Estimates for ideal, clean interfaces

Task: estimate the surrogate r2SCAN+rVV10 result for R-3m LiPb(10-11) on I-4 BPO4(100) (remark: this method failed a lab check: work of separation).
Answer: work of separation 0.87 J/m²

Q: What does surrogate r2SCAN+rVV10 give for Im-3m W(110) on I-42d CuAlTe2(103) (remark: this method failed a lab check: work of separation)?
A: The work of separation is 2.21 J/m².

Task: estimate the surrogate r2SCAN+rVV10 result for Tl(0001) on Y2Si2O7(110) (thortveitite type) (remark: this method failed a lab check: a work of adhesion's change between two substrates).
Answer: work of separation 0.5 J/m²

Task: estimate the surrogate r2SCAN+rVV10 result for GdSb(100)/ScAl3(110).
Answer: work of separation 1.58 J/m²

Task: estimate the surrogate r2SCAN+rVV10 result for Ni(111) on TiO2-terminated BaTiO3(001) (cubic perovskite type) (remark: this method failed a lab check: a work of adhesion's change between two substrates).
Answer: work of separation 1.8 J/m²

Task: estimate the surrogate r2SCAN+rVV10 result for Ce(111) on KMgF3(110) (cubic perovskite type) (remark: this method failed a lab check: a work of adhesion's change between two substrates).
Answer: work of separation 0.83 J/m²

Task: estimate the surrogate r2SCAN+rVV10 result for Ca4Sb2O(001)/SrO(100).
Answer: work of separation 0.55 J/m²

Q: What does surrogate r2SCAN+rVV10 give for cubic TaN(100)/Mo5Si3(101)?
A: The work of separation is 3.18 J/m².

Task: estimate the surrogate r2SCAN+rVV10 result for MnIr(101)/CdTe(111)A (remark: this method failed a lab check: work of separation).
Answer: work of separation 1.42 J/m²

Task: estimate the surrogate r2SCAN+rVV10 result for TiSe(10-10)/Re(10-10).
Answer: work of separation 3.12 J/m²

Q: What does surrogate r2SCAN+rVV10 give for R-3m KLaTe2(10-14) on P3221 SiO2(10-11)?
A: The work of separation is 1.29 J/m².

Q: What does surrogate r2SCAN+rVV10 give for SiC(110) (F-43m)/Cu2SiSe3(010)?
A: The work of separation is 1.54 J/m².

Task: estimate the surrogate r2SCAN+rVV10 result for ZrC(100)/Pt(100).
Answer: work of separation 3.97 J/m²

Task: estimate the surrogate r2SCAN+rVV10 result for Ni3Sn4(001)/orthorhombic SrZrO3(010) (remark: this method failed a lab check: work of separation).
Answer: work of separation 1.2 J/m²

Q: What does surrogate r2SCAN+rVV10 give for Fm-3m Ag(110) on Cmcm CaPtO3(001) (remark: this method failed a lab check: work of separation)?
A: The work of separation is 1.71 J/m².

Task: estimate the surrogate r2SCAN+rVV10 result for ZnSiAs2(100)/hexagonal GaN(11-20).
Answer: work of separation 0.97 J/m²

Task: estimate the surrogate r2SCAN+rVV10 result for R-3m SmSI(0001) on R3m MoS2(0001).
Answer: work of separation 0.19 J/m²

Task: estimate the surrogate r2SCAN+rVV10 result for LaSn3(110)/Mo2GaC(10-12).
Answer: work of separation 2.11 J/m²

Q: What does surrogate r2SCAN+rVV10 give for Ni3Si(100)/Ru2Si(100)?
A: The work of separation is 4.65 J/m².

Task: estimate the surrogate r2SCAN+rVV10 result for DyH2(111)/monoclinic MoO2(010).
Answer: work of separation 2.72 J/m²

Q: What does surrogate r2SCAN+rVV10 give for AlP(110)/ScN(100)?
A: The work of separation is 0.76 J/m².

Q: What does surrogate r2SCAN+rVV10 give for LiPb(11-20)/Ca(111)?
A: The work of separation is 1.33 J/m².

Task: estimate the surrogate r2SCAN+rVV10 result for Bi(0001) on Sr-ended SrVO3(001) (cubic perovskite structure) (remark: this method has passed no lab check, and failed one on pairs that react).
Answer: work of separation 0.56 J/m²

Q: What does surrogate r2SCAN+rVV10 give for Ti5Si4(001)/MgWO4(010) (remark: this method failed a lab check: work of separation)?
A: The work of separation is 1.67 J/m².